Estimates for ideal, clean interfaces

[ML-estimated r²SCAN+rVV10] film of hexagonal WN(10-10) on fcc Pt(110): work of separation = 2.5 J/m²